Estimated by a model fitted to DFT

formula & method & remark & work of separation (WoS) [J m-2] \\
\hline
P63/mmc Nb2GaC(0001) on P-3m1 MgBr2(0001) & ML-estimated r2SCAN+rVV10 & this method failed a lab check: work of separation & 0.27 \\
Pmmn RuB2(001) on P42/mnm SnO2(100) & ML-estimated r2SCAN+rVV10 & this method failed a lab check: work of separation & 1.91 \\
cubic PtSn2(110)/cubic ZrRu(100) & ML-estimated r2SCAN+rVV10 & - & 3 \\
Fm-3m NaCl(100) on Fm-3m LiBr(100) & ML-estimated r2SCAN+rVV10 & - & 0.45 \\
P42/nmc ZrO2(101) on R-3m RbHoSe2(0001) & ML-estimated r2SCAN+rVV10 & - & 0.22 \\
Cmmm BiTi8O7(010) on P-3m1 MgI2(01-11) & ML-estimated r2SCAN+rVV10 & this method failed a lab check: work of separation & 0.65 \\
orthorhombic Sr2Si(001)/TiO2(112) [I4_1/amd] & ML-estimated r2SCAN+rVV10 & - & 0.99 \\
cubic Cs(100)/cubic PrHg(100) & ML-estimated r2SCAN+rVV10 & - & 0.69 \\
cubic LaBi(100)/cubic YAg(100) & ML-estimated r2SCAN+rVV10 & - & 1.63 \\
Fm-3m Rh(111) on R-3m AgScO2(11-20) & ML-estimated r2SCAN+rVV10 & this method failed a lab check: work of separation & 1.74 \\
hexagonal NbAu2(10-11)/cubic PbSe(100) & ML-estimated r2SCAN+rVV10 & this method failed a lab check: work of separation & 1.45 \\
cubic Ba3SnO(100)/cubic ScPd3(100) & ML-estimated r2SCAN+rVV10 & - & 2.28 \\
R-3c IrF3(10-14) on Pnma ScAlO3(100) & ML-estimated r2SCAN+rVV10 & - & 2.97 \\
cubic HoMg(110)/orthorhombic Ca2Al2O5(010) & ML-estimated r2SCAN+rVV10 & this method failed a lab check: work of separation & 2.19 \\
Fm-3m Rb2PtCl6(111) on P-3m1 SnSe2(0001) & ML-estimated r2SCAN+rVV10 & - & 0.23 \\
Pm-3m VTc(100) on P6/mmm YB2(10-11) & ML-estimated r2SCAN+rVV10 & - & 4.39 \\